Machine-learning estimates, not calculations

We ran surrogate r2SCAN+rVV10 on rhombohedral Ti5Al2C3 (0001) deposited on rhombohedral TlErS2 (0001) (remark: this method failed a lab check: work of separation) and found that its interface separation energy is 1.53 J m-2.

When R-3 ZnTiO3(10-14) on R-3c GaF3(10-14) is calculated with surrogate r2SCAN+rVV10, the interface separation energy is 1.72 J m-2.

When hexagonal YCo5 (0001) deposited on rhombohedral MgAl2Se4 (0001) is calculated with surrogate r2SCAN+rVV10 (remark: this method failed a lab check: work of separation), the interface separation energy is 0.96 J m-2.

When tetragonal W2B (001) deposited on tetragonal ZnAl2Se4 (001) is calculated with surrogate r2SCAN+rVV10 (remark: this method failed a lab check: work of separation), the interface separation energy is 2.33 J m-2.

We ran surrogate r2SCAN+rVV10 on Fd-3m LaMg2(100) on I4/mmm Ba3In2O6(001) (remark: this method failed a lab check: work of separation) and found that its interface separation energy is 1.64 J m-2.

When TiSi2 (010) (Cmcm) deposited on tetragonal CaWO4 (001) is calculated with surrogate r2SCAN+rVV10 (remark: this method failed a lab check: work of separation), the interface separation energy is 1.72 J m-2.

We ran surrogate r2SCAN+rVV10 on cubic LuMg (111) deposited on trigonal CaCd2Sb2 (0001) (remark: this method failed a lab check: work of separation) and found that its interface separation energy is 2.19 J m-2.

We ran surrogate r2SCAN+rVV10 on cubic Bi2Ir2O7 (100) deposited on cubic Ta3Al2C (100) and found that its interface separation energy is 4.97 J m-2.

When Mo (110) on LaGaO3 (010) is calculated with surrogate r2SCAN+rVV10 (remark: this method failed a lab check: a work of adhesion's change between two substrates), the work of interfacial separation per unit area is 2.88 J m-2.

We ran surrogate r2SCAN+rVV10 on cubic LiGa (110) deposited on tetragonal Bi2O2Te (103) (remark: this method failed a lab check: work of separation) and found that its interface separation energy is 1.16 J m-2.

When cubic Co2MnSn (110) deposited on rhombohedral CdCN2 (01-12) is calculated with surrogate r2SCAN+rVV10 (remark: this method failed a lab check: work of separation), the interface separation energy is 1.04 J m-2.

When Os (0001) on Si2N2O (010) is calculated with surrogate r2SCAN+rVV10 (remark: this method failed its lab check), the work of interfacial separation per unit area is 2.51 J m-2.